At the ML-r²SCAN+rVV10 level, amorphous Hf58Y26Zr16 oxide (remark: a learned potential made the glass) shows a formation energy of -3.77 eV/atom. According to ML-r²SCAN+rVV10, the monoclinic K10Al2Ag2AsP5(31-1) surface in No. 13 (from the bulk band edges) has an ionization energy of 2.42 eV. At the ML-r²SCAN+rVV10 level, a neutral Ra vacancy in RaBaMgAs2 in Pm (Ra-rich) shows a formation energy of 4.26 eV. According to ML-DD-RSH-CAM, Ni on Mg's site in Ag2MgSnS4 in I-4 (remark: further charges may be stable) has a transition level above valence band (+1/0) of 0.65 eV. At the ML-r²SCAN with HSE06 band edges level, Ag on Sr's site in Sr2RhTaO6 in I4/m (in the growth that favours it most) (remark: further charges may be stable) shows a formation energy with Fermi level in mid gap of 0.84 eV. According to ML-r²SCAN+rVV10, C12H13O9Rb in P-1 has a predicted band gap of 3.48 eV. According to ML-DFT-HSE06, a Se_Sb center in cubic Y3Co3Sb4 in No. 220 (remark: further charges may be stable) has a transition level above valence band (+1/0) of 0.71 eV. According to ML-r²SCAN, over all directions, orthorhombic BaZnSiS4 in No. 40 has a mean electron effective mass of 0.59 m_e. According to ML-DFT-r2SCAN, KNaAg2Mo2O8 in P2/c has an electronic permittivity by r2SCAN of 3.70. According to ML-DFT-r2SCAN, Ru with Sr in solid solution (600 K) has a free energy of segregation to grain boundaries of -1.67 eV. According to ML-DFT-PBEsol, rhombohedral Zr6Mn2V4Si3Sn3 in No. 160 has a bulk modulus of 150 GPa. According to ML-DFT-r2SCAN, orthorhombic ZrTi2Co in No. 62 has a bulk modulus of 122 GPa. At the ML-DFT-r2SCAN level, Co–Si–P glass (37 at.% Co, 37 at.% Si and 26 at.% P) (remark: a learned potential made the glass) shows a density of 5.41 g/cm³. According to ML-r²SCAN on a learned potential's paths, Ti vacancy diffusion in monoclinic Ti2V2O7 in No. 12 (ion charge: 2, path: the easiest) has a migration barrier of 1.72 eV. At the ML-r²SCAN+rVV10 with HSE06 band edges level, a hexagonal BN(0001)/cubic SrTiO3(110) stack, coincidence cell 3 shows a valence offset (film less substrate) of 0.81 eV. At the ML-DFT-HSE06 level, hexagonal CaGa12O19 in No. 194 shows an electronic permittivity of 3.67.